Compound  Symmetry  Case  Theory  Remark  Result
FrCsIn2C4O12  Cmc21  -  ML-DFT-r2SCAN  -  predicted band gap 4.00 eV
RhBi on ZnS(001)  -  -  ML-DFT-r2SCAN  -  interfacial energy 0.88 J m-2
Er2MoO5  P42/m, tetragonal  -  ML-DFT-r2SCAN  -  shear modulus μ 77 GPa
melt-quenched amorphous germanium-silicon-sulfur (28 at.% Ge, 29 at.% Si and 43 at.% S)  -  -  ML-DFT-HSE06  a learned potential made the glass  predicted Eg excluding tail states 2.14 eV
HgTeSe2  P21/c, monoclinic  -  ML-r2SCAN+rVV10  -  E_f -0.09 eV atom⁻¹
Si0.4375Ge0.5Sn0.0625–Si heterointerface, strained to In0.125Al0.875As (001)  -  -  ML-HSE06+SOC  this method failed a lab check  valence band step from Si to Si0.4375Ge0.5Sn0.0625 0.31 eV
Mg4NiO5  Fdd2, orthorhombic  -  ML-DFT-HSE06  -  clamped-ion dielectric permittivity ε(∞) 3.35
La3Au3BiSb3  R3c, rhombohedral  temperature: 300  ML-DFT-r2SCAN  -  Tr(κL)/3 of the isotopically pure material at 300 K (BTE, r2SCAN functional) 1.30 W/(m·K)